Values estimated by a neural network

[ML-r2SCAN] Sc₈Cu₄B (Fd-3m, #227): interband ε2 (2 eV) = 16.9
[ML-r2SCAN+rVV10] Y₈As₃SiSb₄ (R-3m, #166): interband ε2 (2 eV) = 9.0
[ML-r2SCAN] Ba₃Al₂In₇Ge₃ (R-3, #148): interband ε2 (2 eV) = 25.1
[ML-r2SCAN] NdPdCd (P-62m, #189): interband ε2 (2 eV) = 14.3
[ML-r2SCAN] dititanium carbide (Pnma, #62): interband ε2 (2 eV) = 12.8
[ML-r2SCAN] Sc₈C₃N₄ (R-3m, #166): interband ε2 (2 eV) = 8.2
[ML-r2SCAN] BaAsN (P2₁/m, #11): interband ε2 (2 eV) = 5.05
[ML-r2SCAN] Fe₆Co₂Al (P-3m1, #164): interband ε2 (2 eV) = 19.5
[ML-r2SCAN] Sb6Sn2BiTe3 (Pmmn): interband ε2 (2 eV) = 23.1
[ML-r2SCAN] Ta₃NSn₂ (P-3m1, #164): interband ε2 (2 eV) = 20.7
[ML-r2SCAN] V2Sn2Ir2RuRh (C2/c): interband ε2 (2 eV) = 31.4
[ML-r2SCAN+rVV10] BaSrNiGe (R3m, #160): interband ε2 (2 eV) = 8.4